Predictions of a model fitted to DFT for real and hypothetical materials (not first-principles results)

formula	space group	case	functional	remark	result
tetragonal titanium thallium oxide (Ti6Tl2O)	I4/mmm	-	ML-r²SCAN	-	ħω_p 1.81 eV
amorphous Si77Fe17Zr6 oxynitride with 57% N	-	-	ML-r2SCAN with HSE06's shift	a learned potential made the glass; this method failed a lab check	predicted E_Tauc 3.73 eV
junction between Hg0.125Zn0.6875Cd0.1875S0.3125Se0.6875 and Ge, coherently strained to (001)-oriented Si0.34375Ge0.65625	-	-	ML-HSE06+SOC	this method failed a lab check	valence band offset (Hg0.125Zn0.6875Cd0.1875S0.3125Se0.6875 relative to Ge) -1.37 eV
Co(0001) on CoSi(110) (FeSi structure)	-	-	ML-r2SCAN+rVV10	this method failed a lab check	work of separation (WoS) 3.74 J m-2
junction between LaAl0.25Lu0.75O3 and Ba0.5Sr0.5Hf0.75Ti0.25O3, coherently strained to (001)-oriented KTaO3	-	-	an ML model of a dielectric-dependent hybrid+SOC	this method failed a lab check	valence band offset (LaAl0.25Lu0.75O3 relative to Ba0.5Sr0.5Hf0.75Ti0.25O3) 0.78 eV
Mg3HgBr8	R-3m	-	ML-r2SCAN+U+rVV10	-	hole eff. mass 1.77 m_e
rhombohedral calcium zirconium borate (CaZr(BO3)2)	R-3	(0001) facet, from the bulk band edges	ML-r²SCAN	-	ionization potential 5.19 eV
Zr5Al3C(10-11) (P63/mcm) on InSbS3(001) (Pnma)	-	-	ML-r2SCAN+rVV10	this method failed a lab check	work of interfacial separation 2.47 J m-2
NiAl(110) contact to 1L MoS2	-	-	ML-r2SCAN+rVV10	-	work per unit area to rigidly separate the interface 0.82 J m-2
tetragonal intermetallic BaSr2Al	P4mm	-	ML-r²SCAN	-	predicted band gap 0.00 eV
TiRh4SnBi2	I4/mmm	-	ML-r²SCAN	-	predicted band gap 0.00 eV
monoclinic Hg1 K8 Li6 Nb4 Se17	C2	-	ML-HSE	-	predicted band gap 2.41 eV
hexagonal intermetallic Nb2Ni2Ir	P-62m	-	ML-GGA-PBEsol	-	E_f -0.38 eV/atom
amorphous SiO2/HfO2 with an oxide layer of 75% Pa and 25% Ti	-	-	ML-r²SCAN	a learned potential made the glass; this method failed a lab check; the HfO2 is largely crystalline	Vth change -0.179 V
aluminum containing dissolved carbon at 700 kelvin	-	-	ML-r²SCAN	-	ΔG_seg (bulk → GB) -0.46 eV
orthorhombic zinc tin selenide (ZnSnSe3)	C2221	-	ML-HSE	-	predicted band gap 1.69 eV
orthorhombic indium monoselenide (InSe)	Pnnm	(110) facet	ML-r²SCAN	-	ionization potential 5.63 eV
HfIr3(100) (Pm-3m) on Ti2N(110) (P42/mnm)	-	-	ML-r2SCAN+rVV10	this method failed a lab check	work of interfacial separation 5.86 J m-2
monoclinic Cs1 Sb1 Se2	P21/c	-	ML-r2SCAN+rVV10	-	hole eff. mass 1.62 m_e
junction between In0.6875Ga0.3125As and In0.0625Al0.4375Ga0.5As0.375Sb0.625, coherently strained to (001)-oriented InP	-	-	ML-HSE06+SOC	this method failed a lab check	valence band offset (In0.6875Ga0.3125As relative to In0.0625Al0.4375Ga0.5As0.375Sb0.625) -0.32 eV
monoclinic Fe2 H3 O7 V1	C2/m	-	ML-r²SCAN	-	electron effective mass m* 13.6 m_e
triclinic strontium zirconium titanium oxide (Sr4Zr3TiO12)	P1	-	ML-HSE	-	ε_∞ 4.19
a-La0.56Pb0.37Nb0.07O1.38	-	-	ML-r²SCAN	a learned potential made the glass	static relative permittivity 22.6
monoclinic O11 Sm2 Te4	C2/c	-	ML-r²SCAN	-	electron effective mass m* 2.13 m_e
monoclinic NH4HCO3	P21/c	-	ML-r²SCAN	without LO-TO splitting	maximum zone-center phonon frequency (no LO-TO splitting) 3505 cm^-1
ScAu/β-Ga2O3(100) interface	-	-	ML-r2SCAN with HSE06 band edges	this method failed a lab check	Φ_Bn 0.04 eV
ZrC(100) contact to 1L WSSe (S side down)	-	-	ML-r2SCAN+rVV10 with HSE06 band edges	this method failed a lab check	Φ_Bn 0.20 eV
a-Al0.42H0.58 (ρ = 1.839 g/cm³)	-	-	ML-r²SCAN	a learned potential made the glass	static relative permittivity 9.0
Re2P/β-Ga2O3(-201) interface	-	-	ML-r2SCAN with HSE06 band edges	this method failed a lab check	Φ_Bn 0.53 eV
VSe2 contact to 1L BiOCl	-	-	ML-r2SCAN+rVV10	-	work per unit area to rigidly separate the interface 0.23 J m-2
In0.125Ga0.875Sb/AlAs0.0625Sb0.9375 on GaSb(001)	-	-	ML-HSE06+SOC	this method failed a lab check	conduction band offset (AlAs0.0625Sb0.9375 relative to In0.125Ga0.875Sb) 0.52 eV
monoclinic barium lanthanum beryllium oxide (BaLa2BeO5)	P21/c	La/Be site exchange, charge: 0	ML-r²SCAN	-	E_f (close antisite pair) 3.91 eV